Estimates from a network trained on simulations for materials that may not exist (not first-principles results)

ML-r2SCAN+rVV10 with HSE06 band edges predicts that the Os(0001)/LaAlO3(10−10) (rhombohedral perovskite structure) interface has a φBn of 2.25 eV.
ML-r2SCAN+rVV10 with HSE06 band edges predicts that Bi(0001) on SrO(110) (rock salt structure) has a φBn of 1.74 eV.
ML-r2SCAN+rVV10 with HSE06 band edges gives the Cu(001)/Li3PO4(110) (lithiophosphate structure) interface a φBn of 4.46 eV.
ML-r2SCAN+rVV10 with HSE06 band edges gives the NiAl(110)/BaO-terminated BaSnO3(001) (cubic perovskite structure) interface a φBn of -0.52 eV.
ML-r2SCAN+rVV10 with HSE06 band edges predicts that the Cu(111)/PbO(001) (litharge structure) interface has a φBn of 0.68 eV.
ML-r2SCAN+rVV10 with HSE06 band edges gives the Cr(110)/Si3N4(0001) (α-silicon nitride structure) interface a φBn of 3.67 eV.
ML-r2SCAN+rVV10 with HSE06 band edges predicts that the Ni(001)/ZnF2(110) (rutile structure) interface has a φBn of 1.71 eV.
ML-r2SCAN+rVV10 with HSE06 band edges gives the Pt3Sn(111)/LiTaO3(10−10) (lithium niobate structure) interface a φBn of 1.96 eV.
ML-r2SCAN+rVV10 with HSE06 band edges predicts that AgMg(110) on ZrO2-ended BaZrO3(001) (cubic perovskite structure) has a φBn of 0.91 eV.
ML-r2SCAN+rVV10 with HSE06 band edges predicts that Mg(0001) on Li2SiO3(100) (lithium metasilicate structure) has a φBn of 2.47 eV.
ML-r2SCAN+rVV10 with HSE06 band edges gives the Ni(111)/LaGaO3(120) (orthorhombic perovskite structure) interface a φBn of 2.49 eV.
ML-r2SCAN+rVV10 with HSE06 band edges predicts that the Zr(0001)/HfSiO4(100) (zircon structure) interface has a φBn of 2.19 eV.
ML-r2SCAN+rVV10 with HSE06 band edges gives Ir(001) on Sr-ended SrSnO3(010) (orthorhombic perovskite structure) a φBn of 0.65 eV.
ML-r2SCAN+rVV10 with HSE06 band edges gives the Re(0001)/SrF2(111) (fluorite structure) interface a φBn of 3.38 eV.
ML-r2SCAN+rVV10 with HSE06 band edges gives Au(001) on Ca-ended CaZrO3(010) (orthorhombic perovskite structure) a φBn of 2.83 eV.
ML-r2SCAN+rVV10 with HSE06 band edges gives the Zn(0001)/MgAl2O4(001) (spinel structure) interface a φBn of 3.15 eV.